ML estimates for materials that may not exist:

At the ML-r²SCAN level, Fe₆WO₁₂(101) surface (Pnnm) (from the bulk band edges) shows an ionization potential of 6.70 eV.
According to ML-r2SCAN+rVV10, Rb₃GeS₃ (C2/m) has a total (electronic + ionic) dielectric constant of 7.8.
According to ML-r²SCAN, Sb4PdO7 (C2/m) has an electron effective mass m* of 0.83 m_e.
According to ML-r2SCAN with HSE06 band edges, a vacant titanium site in Ti₂N₂O (P6₃/mmc) (at the defect's most favorable μ limit) (remark: further charges may be stable) has an E_form (EF at midgap) of 5.40 eV.
According to an ML model of the study of adsorption in HSE06+D4 (starting from r2SCAN's structures), Ti₂Ta₂Pt(101̄) surface (P1) has a hydrogen adsorption energy E_ads at the HSE06-D4 level of -1.27 eV.
At the ML-r2SCAN with HSE06's shift level, amorphous In₀.₅Se₀.₃Zn₀.₂ (remark: a learned potential made the glass; this method failed a lab check) shows an estimated optical band gap (Tauc) of 0.62 eV.
According to ML-r2SCAN+rVV10, amorphous As29Ge17Te32Se22 (remark: a learned potential made the glass) has a Young's modulus E of 19.6 GPa.
According to ML-r2SCAN+rVV10 with HSE06 band edges, the 1L antimonene/Ga(010) interface (remark: this method failed a lab check) has an n-SBH of 0.78 eV.
According to an ML model of the study of adsorption in HSE06 (starting from r2SCAN's structures), RbK₂GeSe₃(201̄) surface (C2/m) has an E_ads of CO (HSE06) of -0.18 eV.
At the ML-r²SCAN level, the (100) surface of Mn5CdO6 (C2/m) (from the bulk band edges) shows an ionization potential of 4.01 eV.
According to ML-DD-RSH-CAM, a zinc substitutional on copper in NaCuTiC₃ (Pnma) (remark: further charges may be stable) has an ε(+/0) − Ev of 0.89 eV.
At the ML-r2SCAN, quasi-harmonic to first order level, Hf₂MgSi₂ (P4/mbm) shows a r2SCAN-calculated average linear thermal expansivity at T = 300 K of 8.6 ppm/°C.
According to ML-r2SCAN, quasi-harmonic to first order, Ga₂GeTe (I4̄2d) has a r2SCAN-calculated average linear thermal expansivity at T = 300 K of 8.4 ppm/°C.
At the ML-PBEsol level, CuNiSe₂(112̄0) surface (P3m1) shows a specific surface energy of 0.51 J/m².
According to ML-r2SCAN+rVV10, the 1L HfS₂/TiSe₂ interface has an unrelaxed separation energy per unit area of 0.26 J/m².
At the ML-r2SCAN+rVV10 level, the (0001) facet of MgBr₂ (magnesium bromide) (P3̄m1) shows a specific surface energy of 0.09 J/m².